Estimates from a network trained on simulations for materials that may not exist (not first-principles results).

[ML-r²SCAN+SOC] C9H8O (P2_1/c): valence spin splitting = 0.00 meV
[ML-r²SCAN+rVV10] Cu5Te2H (P2_1/c): largest atomic moment = 0.217 μB
[ML-r²SCAN] Mg3(YO3)F3 (P6_3/m): vibrational free energy (100 K) = 63.1 meV/atom
[ML-r²SCAN] Y3Al5Cu6Pd10 (Immm): resistivity times mean free path = 17.2 ×10⁻¹⁶ Ω m²
[ML-r²SCAN+U+rVV10 shifted to the HSE06 gap] Cd2TlMgCl6 (P-1): onset of direct absorption at 10 per μm = 4.72 eV
[ML-r²SCAN] Nb4Al3Fe (P4/mmm): density = 6.52 g/cm³
[ML-r²SCAN+rVV10 with HSE06 band edges] boron disulfide (P2_1/c), As_S, at the chemical potential limit most favorable to the defect (remark: further charges may be stable): formation energy with Fermi level at valence band top (charge -1) = 3.24 eV
[ML-HSE] NdCoO3 (Pnma): electronic polarisability = 8.0 Å³ per formula unit
[ML-r²SCAN] Mg3Mn4Zn4P3Pt4 (P-3m1): plasmonic quality −ε1/ε2 at 633 nm = 0.06
[ML-r²SCAN] SnTe2PbSe2O12 (Aea2): largest longitudinal g = 75 mV m/N
[ML-r²SCAN] Sr3Ca2Y25Ag (C2/m): reflectance (450 nm) = 52.2 %
[ML-r²SCAN+rVV10] TiN (001) deposited on SnO2 (110) (remark: this method failed a lab check): work of adhesion (at most twice the metal's surface energy) = 1.80 J/m²
[ML-r²SCAN+rVV10 shifted to the HSE06 gap] Ag(O2)2F (C2/m): onset of direct absorption at 1 per μm = 2.36 eV
[ML-r²SCAN+SOC] Si3H12F3N (Pnma): valence spin splitting coefficient α = 0.0000 eV Å
[ML-r²SCAN] MgZr2Al2 (P4/mbm): bulk over shear modulus = 1.43
[ML-HSE] In4SiS8 (R3m): electronic polarisability = 45.3 Å³ per formula unit